According to ML-r²SCAN+rVV10, C11H13As2O5PMn (No. 4) has a gap slope with pressure of -133 meV/GPa.
According to ML-r²SCAN, Ca1 Ge1 O6 S1 (No. 149) has a gap slope with pressure of 53 meV/GPa.
At the ML-r²SCAN level, Li1 O4 Sc1 Si1 (No. 62) shows a gap slope with pressure of 19 meV/GPa.
According to ML-r²SCAN+rVV10, Ge3 Se4 Sr1 (No. 63) has a gap slope with pressure of -107 meV/GPa.